Neural-network predictions.

crystal; space group; case; theory; remark; result
B4Dy2O9; P2_1/c; -; ML-r²SCAN; without LO-TO splitting; ω_max(Γ) 1339 cm^-1
CeS6Zr; Pm; temp. 300 K; ML-r²SCAN+rVV10; -; isotope-pure lattice thermal conductivity (LTC) 5.0 W m⁻¹ K⁻¹